Surrogate-model predictions

{"formula": "zinc-blende GaAs", "sg": "F-43m", "case": "nearest-neighbour configuration of a single K atom replacing Ga and the Na interstitial", "xc": "estimated HSE06", "remark": "shallow levels aren't counted", "transition level above valence band (0/-1) [eV]": 0.27}
{"formula": "SiGe, ordered as zinc blende (the real alloy is random)", "case": "Ag_Ge-Pd_Si complex", "xc": "ML-estimated HSE06", "remark": "shallow levels aren't counted", "E(-1/-2) − E_VBM [eV]": 0.85}
{"formula": "2H-WSe2", "sg": "P63/mmc", "case": "nearest-neighbour pair of an extra Be atom between lattice sites and Ba on the W sublattice", "xc": "surrogate HSE06", "remark": "shallow levels aren't counted", "transition level above valence band (+1/0) [eV]": 0.09}
{"formula": "monoclinic HfO2", "case": "nearest-neighbor pair of interstitial O and an extra, interstitial Mn atom", "xc": "surrogate HSE06", "remark": "shallow levels aren't counted", "ε(+2/+1) above the valence band maximum [eV]": 2.29}
{"formula": "β-Ga2O3", "case": "Cl_O-Sr_Ga pair", "xc": "ML-predicted HSE06", "remark": "shallow levels aren't counted", "transition level above valence band (+1/0) [eV]": 0.6}
{"formula": "bromellite (BeO)", "case": "substitutional Mo on the Be sublattice paired with Re in place of one Be atom", "xc": "surrogate HSE06", "remark": "shallow levels aren't counted", "(-2/-3) level measured from the valence band maximum [eV]": 8.76}
{"formula": "monoclinic ZrO2", "sg": "P21/c", "case": "nearest-neighbour pair of Nb occupying one Zr site and B occupying one Zr site", "xc": "estimated HSE06", "remark": "shallow levels aren't counted", "position of the +2/+1 level above the VBM [eV]": 0.57}
{"formula": "bixbyite In2O3", "case": "Si on O's site next to Ti on In's site", "xc": "ML-predicted HSE06", "remark": "shallow levels aren't counted", "+3/+1 level relative to the VBM [eV]": 1.89}
{"formula": "CuAu-I ordered InGaAs2", "sg": "P-4m2", "case": "substitutional Se on the As site next to one K atom in place of a host Ga atom, an ordered alloy", "xc": "surrogate HSE06", "remark": "shallow levels aren't counted", "(+1/0) level measured from the valence band maximum [eV]": 0.07}
{"formula": "BN", "sg": "F-43m", "case": "substitutional beryllium on the boron sublattice paired with a Cu_i interstitial", "xc": "ML-estimated HSE06", "remark": "shallow levels aren't counted", "transition level above valence band (+1/0) [eV]": 1.97}
{"formula": "wurtzite ZnO", "sg": "P63mc", "case": "nearest-neighbor pair of an extra, interstitial K atom and substitutional Cu on the Zn sublattice", "xc": "ML-HSE06", "remark": "shallow levels aren't counted", "transition level above valence band (+1/0) [eV]": 1.87}
{"formula": "hexagonal La2O3", "sg": "P-3m1", "case": "first-neighbour pair formed by the Mn_La substitutional defect and the K_La substitutional defect", "xc": "ML-estimated HSE06", "remark": "shallow levels aren't counted", "transition level for -2/-3 relative to the VBM [eV]": 2.86}
{"formula": "hafnon, HfSiO4", "case": "Zr at a Hf site beside Sr in place of one Si atom", "xc": "ML-estimated HSE06", "remark": "shallow levels aren't counted", "E(+3/+2) − E_VBM [eV]": 0.13}
{"formula": "alpha-Al2O3", "case": "Be on Al's site next to Ti on Al's site", "xc": "ML-predicted HSE06", "remark": "shallow levels aren't counted", "location of ε(0/-1) above the valence band edge [eV]": 4.63}
{"formula": "rutile TiO2", "case": "complex of Te in place of one O atom and interstitial Ni", "xc": "ML-predicted HSE06", "remark": "shallow levels aren't counted", "transition level above valence band (+6/+4) [eV]": 0.87}
{"formula": "diamond cubic Si", "sg": "Fd-3m", "case": "Sn occupying one Si site and an extra Fe atom between lattice sites on neighbouring sites", "xc": "ML-predicted HSE06", "remark": "shallow levels aren't counted", "transition level above valence band (+1/0) [eV]": 0.79}